# Learned estimates of DFT results for real and hypothetical materials (not simulated directly)

ML-r2SCAN meta-GGA predicts that PdNb9As7 (P-6, hexagonal) has a bulk elastic modulus of 173 GPa.